Within ML-r²SCAN+rVV10, monolayer WS2 on Ni(110) is found to have an unrelaxed work of separation W<sub>sep</sub> of 1.5 J m⁻².

Sr2CaMgZnAg2 [Cmmm] was studied in ML-DFT (r2SCAN), where its plasma energy ħω_p equals 4.1 eV.

Within ML-DFT (r2SCAN), BaHo<sub>2</sub>PtO<sub>5</sub> [P-6m2, hexagonal] (remark: without LO-TO splitting) is found to have a highest optical phonon frequency at Γ of 719 cm-1.

Within ML-r²SCAN with hybrid band edges, the amorphous Al<sub>0.9</sub>In<sub>0.1</sub>O<sub>1.5</sub>–1L-WSe<sub>2</sub> interface (remark: a learned potential made the glass; this method failed a lab check) is found to have a conduction-band offset ΔE<sub>c</sub> (Al<sub>0.9</sub>In<sub>0.1</sub>O<sub>1.5</sub> minus WSe<sub>2</sub>) of 0.6 eV.

Bi<sub>2</sub>W<sub>3</sub>O<sub>10</sub>(TeO<sub>3</sub>)<sub>2</sub> [C2/c, monoclinic] was studied in ML-HSE06 with spin-orbit coupling, where its estimated E<sub>gap</sub> equals 3.9 eV.

Within ML-DFT (r2SCAN), a-SiO<sub>2</sub>/a-HfO<sub>2</sub> (oxide layer: 75% Ba + 25% Cs) (remark: a learned potential made the glass; this method failed a lab check; the HfO2 is largely crystalline) is found to have a threshold-voltage change (ΔV<sub>TH</sub>) of -1.57 V.

Within ML-DFT (r2SCAN), Sr<sub>0.67</sub>Si<sub>0.2</sub>Hf<sub>0.08</sub>Ti<sub>0.05</sub>O<sub>1.33</sub> glass (remark: a learned potential made the glass) is found to have a static dielectric constant ε<sub>0</sub> of 13.

a HfNi<sub>2</sub>Ga/β-Ga<sub>2</sub>O<sub>3</sub>(100) Schottky contact was studied in ML-r²SCAN with HSE06 band edges (remark: this method failed a lab check), where its E<sub>c</sub> − E<sub>F</sub> at the interface equals 0.1 eV.

TlAlF<sub>6</sub> [P1, triclinic] was studied in ML-DD-r²SCANH with spin-orbit coupling, where its estimated E<sub>gap</sub> equals 7.8 eV.

PdTc2O8 [P-4] was studied in ML-vdW-DF3-opt2, where its ΔE<sub>f</sub> equals -1.2 eV/atom.

Within ML-r²SCAN+rVV10, the (100) surface of Sc2SiS [I41/amd] is found to have a vacuum work function of 4.1 eV.

Within ML-r²SCAN+U, Ca<sub>3</sub>CuSi<sub>2</sub>Se<sub>8</sub> [Pmc2<sub>1</sub>, orthorhombic] (remark: without LO-TO splitting) is found to have a highest optical phonon frequency at Γ of 460 cm-1.